None of the values below was calculated or measured; each is a machine-learned estimate of what the named method would yield. Some random noise has been added.

In the estimated HSE06 description of the C-on-Sn substitution in the first coordination shell of one Se atom in place of a host O atom in rutile SnO2, the defect binding energy (pair and separate parts all uncharged, positive means bound) is 1.9 eV.
Within estimated r2SCAN, the interface segregation energy for the B_i defect at the Si(001) face beneath a layer of amorphous Y2O3 (remark: an idealized interface; a learned potential made the glass) comes to -1.75 eV.
For reference, the estimated HSE06 binding energy for the Co-on-Si substitution as a nearest neighbour of Ba occupying one Si site in Si (remark: all defects neutral) is about 1.5 eV.
For Ti-ended Mn5Si3-type Ti5Si3(0001) covered first with S at an areal density of 12.5 nm^-2 and then with Sn(100) (remark: this method has passed no lab check, and failed one on pairs that react), the estimated r2SCAN+rVV10 relaxed separation work is 0.82 J/m².
The estimated HSE06 data give the capture energy (drop in energy on adding one neutral interstitial to the neutral cluster) for a dopant-vacancy complex of composition N4V in Ge with the Pd interstitial attached as 1.0 eV.
According to estimated r2SCAN, the minimum segregation energy (interface minus semiconductor interior, at the most favourable site) for H at an interstitial site at the interface of Nb6C5 on Si(111) (remark: an idealized interface) equals -1.54 eV.
Next is Ge containing an interstitial Cu atom attached to a cluster of two S substituted next to a vacancy, where estimated HSE06 puts the interstitial trapping energy (energy before capture minus energy after, neutral charge states throughout) at about 2.7 eV.
Evaluating the relaxed film-substrate work of separation for FeB-type HfSi(111) coated with In(101), with a sheet density of 1.0e15 C atoms per cm² at the boundary (remark: not checked against measurements) with estimated r2SCAN gives 0.6 J/m2.
Going by estimated HSE06, the pair dissociation energy (energy needed to split the neutral pair into isolated neutral defects) for a defect pair in SiGe, ordered as zinc blende (the real alloy is random) with Se substituting for Ge next to the Ru_Ge substitutional defect should be 1.5 eV.
The table lists the estimated r2SCAN+rVV10 relaxed work of separation for the Pt(001)/Fe2P-type Pd2Si(11-21) interface with 3.8e14 B atoms per square centimetre (remark: this method has passed no lab check, and failed one on pairs that react) as 3.35 J/m2.
The interfacial work of separation (both surfaces relaxed, impurity retained by the one that binds it more strongly) for Mo(110) on X1 oxyorthosilicate-type La2SiO5(-101) with 6.9 atoms/nm² of P between them (remark: not checked against measurements), according to estimated r2SCAN, is 0.33 J/m2.
Estimated HSE06 predicts the pair stabilization energy (energy saved by combining two neutral defects into a neutral complex) for SiGe, ordered as zinc blende (the real alloy is random) with the Pd interstitial sitting right next to the Re_Ge substitutional defect to be 1.52 eV.
For the bulk-to-interface transfer energy (dopant energy at the best interface site minus that in the semiconductor) for Sb on the Si sublattice at the NbGe2/SiGe(110) interface (remark: an idealized interface), the estimated r2SCAN value is -1.9 eV.
